Surrogate-model predictions

[ML-estimated r2SCAN+rVV10] orthorhombic SrNbO3(010)/tetragonal MnAl(001) interface: work of separation = 3.11 J/m²
[ML-estimated r2SCAN+rVV10] cubic TiN(100)/cubic YbHg(110) interface: work of separation = 1.57 J/m²
[ML-estimated r2SCAN+rVV10] tetragonal Ta2Ni(101)/tetragonal YSi2(103) interface: work of separation = 4.12 J/m²
[ML-estimated r2SCAN+rVV10] monoclinic TaSe3(10-2)/cubic BN(110) interface (remark: this method failed a lab check: work of separation): work of separation = 0.25 J/m²
[ML-estimated r2SCAN+rVV10] cubic Cu3TaSe4(100)/monoclinic Al2O3(100) interface: work of separation = 0.53 J/m²
[ML-estimated r2SCAN+rVV10] monoclinic Co2Al9(101)/cubic GeTe(110) interface (remark: this method failed a lab check: work of separation): work of separation = 1.66 J/m²
[ML-estimated r2SCAN+rVV10] Pm-3m ThRh3(100) on Fd-3m Ge(100) (remark: this method failed a lab check: work of separation): work of separation = 4.67 J/m²
[ML-estimated r2SCAN+rVV10] Fm-3m Au(110) on P63/mcm Hf5Al3N(10-11): work of separation = 3.94 J/m²
[ML-estimated r2SCAN+rVV10] I-42d CuInTe2(110) on P-3m1 Mg3Nb6O11(11-20): work of separation = 1.36 J/m²
[ML-estimated r2SCAN+rVV10] Fm-3m Pd(111) on Pm-3m SrTl(111): work of separation = 2.83 J/m²
[ML-estimated r2SCAN+rVV10] cubic ZrMo2(111)/cubic YPo(100) interface: work of separation = 2.41 J/m²
[ML-estimated r2SCAN+rVV10] rhombohedral B6P(10-11)/cubic BaSnO3(110) interface: work of separation = 2.83 J/m²